{"compound": "yttrium hafnium cobalt germanide Y6Hf4Co3Ge6", "space_group": "R-3, no. 148", "method": "ML-r²SCAN", "bulk modulus [GPa]": 96}
{"compound": "glassy Hf27.4Zr8.2La3.5O29.2N31.6", "method": "ML-r²SCAN+rVV10", "remark": "a learned potential made the glass", "formation energy [eV/atom]": -2.65}
{"compound": "amorphous Ti0.6Be0.4O1.6 in contact with GaN", "method": "ML-r²SCAN with hybrid band edges", "remark": "a learned potential made the glass; this method failed a lab check", "electron barrier [eV]": 0.82}
{"compound": "strontium gold germanide SrAuGe", "space_group": "P-6m2, no. 187", "method": "ML-r²SCAN", "predicted band gap [eV]": 0.00}
{"compound": "tetragonal O4TiZn2", "system": "niobium dopant on a titanium site (NbTi)", "method": "ML-DD-RSH-CAM", "remark": "further charges may be stable", "transition level above valence band (+1/0) [eV]": 4.38}
{"compound": "CdGe2Li4Se4Te3", "space_group": "Pnma, no. 62", "method": "ML-r²SCAN", "electronic permittivity by r2SCAN": 5.82}
{"compound": "Ti3Rh5 on top of H-terminated diamond (001)", "method": "ML-r²SCAN with HSE06 band edges", "remark": "this method failed a lab check", "electron barrier [eV]": 4.58}
{"compound": "cesium thallium palladium fluoride Cs2TlPd3F12", "space_group": "C2, no. 5", "method": "ML-r²SCAN", "electron effective mass [electron masses]": 5.3}
{"compound": "thallium silicide Tl3Si26", "space_group": "P3m1, no. 156", "system": "(01-11)-oriented surface", "method": "ML-RPBE", "adsorption energy of COOH by RPBE [eV]": -1.06}
{"compound": "strontium zinc mercury sulfide SrZn8HgS10", "space_group": "P6_3mc, no. 186", "method": "ML-r²SCAN", "formation energy [eV per atom]": -1.01}
{"compound": "magnesium niobium oxide Mg5Nb7O16", "space_group": "R-3m, no. 166", "method": "ML-r²SCAN+U", "bulk modulus [GPa]": 171}
{"compound": "glassy Sn22.5Zn9.2W3.5O64.8", "method": "ML-r²SCAN", "remark": "a learned potential made the glass", "static dielectric constant": 14.9}